Properties predicted by machine learning for materials that may not exist

Calculations on C3 In2 N6 (space group No. 182) with ML-r²SCANh yield an estimated band gap with spin-orbit coupling of 3.20 eV.

With ML-r²SCAN+U, we obtain for O7 Rb1 Si2 U1 (space group No. 127) an estimated band gap with spin-orbit coupling of 2.43 eV.

Calculations on Ca5ZnAu6 (space group Immm) with ML-r²SCAN yield an estimated band gap with spin-orbit coupling of 0.00 eV.

Calculations on Pd1 Sn6 Ti3 (space group No. 148) with ML-r²SCAN yield an estimated band gap with spin-orbit coupling of 0.00 eV.